Rough figures, taken from calculations and perturbed at random.

Our approximate dielectric-dependent hybrid+SOC estimate of the conduction band step from LaScO3 to Ba0.5Pb0.5Hf0.75Ti0.25O3 for LaScO3/Ba0.5Pb0.5Hf0.75Ti0.25O3 on PrScO3(001) (remark: this method failed a lab check: barrier for electrons) is -1.87 eV.
Approximate dielectric-dependent hybrid+SOC predicts the conduction band step from β-AlIn0.25Ga0.75O3 to β-Al0.5In0.25Ga1.25O3 for β-AlIn0.25Ga0.75O3/β-Al0.5In0.25Ga1.25O3 on β-Ga2O3(−201) to be about -0.4 eV.
For the In0.6875Al0.3125As0.5625Sb0.4375/GaSb heterojunction on GaSb(001), the approximate HSE06+SOC conduction band step from In0.6875Al0.3125As0.5625Sb0.4375 to GaSb is 0.60 eV.
Note on the InSb0.125As0.875/Ga0.9375Al0.0625Sb heterojunction on GaSb(110): conduction band step from InAs0.875Sb0.125 to Al0.0625Ga0.9375Sb with approximate HSE06+SOC is about 0.80 eV.
Applied to the In0.125Al0.875As0.375P0.625/In0.1875Al0.8125As0.1875P0.8125 heterojunction on AlP(001), approximate HSE06+SOC gives the conduction band step from In0.125Al0.875As0.375P0.625 to In0.1875Al0.8125As0.1875P0.8125 as -0.1 eV.
For β-Al0.25In0.25Ga1.5O3/β-Al1.25Ga0.75O3 on β-Al0.25Ga1.75O3(010), we find the approximate dielectric-dependent hybrid+SOC conduction band step from β-Al0.25In0.25Ga1.5O3 to β-Al1.25Ga0.75O3 to be 1.4 eV.
Going by approximate dielectric-dependent hybrid+SOC, the conduction band step from PbSn0.5Ti0.5O3 to BaHf0.75Sn0.25O3 for the PbTi0.5Sn0.5O3/BaSn0.25Hf0.75O3 heterojunction on Sr0.5Pb0.5ZrO3(001) (remark: this method failed a lab check: barrier for electrons) should be 2.05 eV.
Using approximate HSE06+SOC, we find that the conduction band step from InAs0.5P0.5 to In0.5Al0.125Ga0.375As for InAs0.5P0.5/In0.5Al0.125Ga0.375As on InP(001) is about 0.11 eV.
In the case of the β-Ga2O3/β-Al0.25In0.5Ga1.25O3 heterojunction on β-Al0.25In0.25Ga1.5O3(010), the conduction band step from β-Ga2O3 to β-Al0.25In0.5Ga1.25O3 from approximate dielectric-dependent hybrid+SOC is -0.18 eV.
This section concerns the KSb0.75Ta0.25O3/CaZrO3 heterojunction on KTa0.25Sb0.75O3(001) (remark: this method failed a lab check: barrier for electrons), whose conduction band step from KTa0.25Sb0.75O3 to CaZrO3 in approximate dielectric-dependent hybrid+SOC is about 3.32 eV.
Our approximate HSE06+SOC estimate of the conduction band step from Si0.40625Ge0.59375 to Si0.8125Ge0.1875 for the Ge0.59375Si0.40625/Ge0.1875Si0.8125 heterojunction on Si(001) is -0.4 eV.
For the CaTi0.5Hf0.5O3/SrGeO3 heterojunction on SrTiO3(001) (remark: this method failed a lab check: barrier for electrons), the approximate dielectric-dependent hybrid+SOC conduction band step from CaHf0.5Ti0.5O3 to SrGeO3 is about -2.41 eV.
The approximate HSE06+SOC data give the conduction band step from In0.6875Al0.3125As0.875P0.125 to InP for the In0.6875Al0.3125As0.875P0.125/InP heterojunction on InP(001) as -0.29 eV.
This section concerns the Al0.9375In0.0625N/Ga0.6875Al0.3125N heterojunction on AlN(10−10), whose conduction band step from In0.0625Al0.9375N to Al0.3125Ga0.6875N in approximate HSE06+SOC is about -0.4 eV.
The predicted conduction band step from In0.5625Al0.4375Sb to InAs0.75Sb0.25 for the Al0.4375In0.5625Sb/InSb0.25As0.75 heterojunction on In0.5Ga0.5Sb(001) (remark: a layer has next to no gap), using approximate HSE06+SOC, is about -1.18 eV.
